Calculated results with some random noise added

Task: estimate the approximate HSE06 result for one Be atom in place of a host Si atom and one O atom in an interstitial position on neighbouring sites in 4H-SiC (remark: Be_Si–O_i can rearrange into a lower defect).
Answer: ε(0/-1) measured down from the conduction band edge 1.77 eV